Surrogate-model predictions

| Compound | Case | Functional | Reaction energy gain for Lu_Hf(0) + Mg_Hf(+1) → Lu_Hf–Mg_Hf(+1) [eV] |
|---|---|---|---|
| m-HfO2 | Lu on Hf's site next to Mg on Hf's site | ML-estimated HSE06 | 0.76 |